Output of a DFT surrogate

Within ML-r2SCAN, Ti12Al3Ni2Ge (space group Fmm2) is found to have a modulus of elasticity in shear of 61 GPa.
NbLa (space group Pnma) was studied in ML-r2SCAN, where its modulus of elasticity in shear equals 19 GPa.
Within ML-r2SCAN+rVV10, ordered Ba3As0.5P1.5 (space group P2_1/m) is found to have a modulus of elasticity in shear of 12 GPa.
YTa4O8 (space group Pmm2) was studied in ML-r2SCAN, where its modulus of elasticity in shear equals 107 GPa.
Within ML-r2SCAN, HoCo4In (space group F-43m) is found to have a modulus of elasticity in shear of 37 GPa.
Within ML-r2SCAN+rVV10, Ca5Y15ZnTe20Au3 (space group I4/mmm) is found to have a modulus of elasticity in shear of 30 GPa.
Within ML-r2SCAN+rVV10, Ba4As2Au (space group Fd-3m) is found to have a modulus of elasticity in shear of 7 GPa.
ZrNbCo (space group I4/mmm) was studied in ML-r2SCAN, where its modulus of elasticity in shear equals 47 GPa.
LaInTiO6 (space group P-31c) was studied in ML-r2SCAN, where its modulus of elasticity in shear equals 42 GPa.
Nb3VCr2O16 (space group C2/m) was studied in ML-r2SCAN+rVV10, where its modulus of elasticity in shear equals 43 GPa.
Al2Sn2S5 (space group Pna2_1) was studied in ML-r2SCAN, where its modulus of elasticity in shear equals 17 GPa.
Fe7Te8 (space group P3_121) was studied in ML-r2SCAN, where its modulus of elasticity in shear equals 22 GPa.
Within ML-r2SCAN+rVV10, YMn4P2 (space group P4_2/mnm) is found to have a modulus of elasticity in shear of 75 GPa.
SrCrTeO6 (space group C2) was studied in ML-r2SCAN+U, where its modulus of elasticity in shear equals 47 GPa.
ScMn4N3 (space group Pm-3m) was studied in ML-r2SCAN, where its modulus of elasticity in shear equals 98 GPa.
Within ML-r2SCAN, InFe2Cu3 (space group R3m) is found to have a modulus of elasticity in shear of 46 GPa.
Within ML-r2SCAN, ErHgSn (space group P63mc) is found to have a modulus of elasticity in shear of 31 GPa.
Within ML-r2SCAN, Cu7B2H6Pd4 (space group P1) is found to have a modulus of elasticity in shear of 38 GPa.
Within ML-r2SCAN, ErHf2Ta2Fe4Si4Ge2 (space group I4/mmm) is found to have a modulus of elasticity in shear of 96 GPa.
Zr6Mn2InNi2Ag (space group P4/mmm) was studied in ML-r2SCAN, where its modulus of elasticity in shear equals 38 GPa.
Within ML-r2SCAN, Ho5Pt4 (space group Pnma) is found to have a modulus of elasticity in shear of 26 GPa.
Fe4Cu4Ge7PtO26 (space group P2_1/m) was studied in ML-r2SCAN, where its modulus of elasticity in shear equals 47 GPa.
ErAlPt (space group P6_3mc) was studied in ML-r2SCAN, where its modulus of elasticity in shear equals 44 GPa.
ordered SnSe0.5S0.5 (space group Pmc2_1) was studied in ML-r2SCAN+D4, where its modulus of elasticity in shear equals 19 GPa.